Estimated by a model fitted to DFT

formula; method; remark; W_sep [J/m²]
C2/m Ni3Sn4(001) on R-3m Bi3Se4(0001); ML-predicted r²SCAN+rVV10; -; 1.2
FeNi3(110) [Pm-3m] with a Ti(0001) [P63/mmc] overlayer; ML-predicted r²SCAN+rVV10; -; 5.4
Mo2N(100) [I41/amd] with a NbN(10-10) [P-6m2] overlayer; ML-predicted r²SCAN+rVV10; -; 3.9
InBO3(10-14) [R-3c] with a Sr4As2O(001) [I4/mmm] overlayer; ML-predicted r²SCAN+rVV10; -; 1.2
YGe(010) [Cmcm] with a Pt(100) [Fm-3m] overlayer; ML-predicted r²SCAN+rVV10; -; 4.1
Zr3Te(110) [I-4] with a NbAu2(10-11) [P6/mmm] overlayer; ML-predicted r²SCAN+rVV10; -; 3.7
TbMg(110) [Pm-3m] with a PtGe(001) [Pnma] overlayer; ML-predicted r²SCAN+rVV10; -; 2.7
LiF(001) (rock salt type) with a Cu(001) overlayer; ML-predicted r²SCAN+rVV10; this method failed a lab check: a work of adhesion's change between two substrates; 0.4
Fm-3m Cu(110) on P-3m1 CaMg2N2(10-11); ML-predicted r²SCAN+rVV10; this method failed a lab check: work of separation; 1.8
Pm-3m HoMg(110) on Pm-3m ScRh3(100); ML-predicted r²SCAN+rVV10; -; 4.2
Pbam Ti9Se2(010) on Pm-3m ScRh3(100); ML-predicted r²SCAN+rVV10; -; 4
Ba2ZrO4(001) [I4/mmm] with a Tm(0001) [P63/mmc] overlayer; ML-predicted r²SCAN+rVV10; this method failed a lab check: work of separation; 1.5
P63/mcm Zr5Si3(10-10) on Pnnm PtGe2(010); ML-predicted r²SCAN+rVV10; -; 3.1
RbNdS2(10-14) [R-3m] with a TiC(100) [Fm-3m] overlayer; ML-predicted r²SCAN+rVV10; this method failed a lab check: work of separation; 0.7
BaZrO3(110) [Pm-3m] with a Rb2HgO2(001) [I4/mmm] overlayer; ML-predicted r²SCAN+rVV10; -; 0.3
I4/mcm Cr5B3(101) on Pm-3m YMg(110); ML-predicted r²SCAN+rVV10; -; 3.8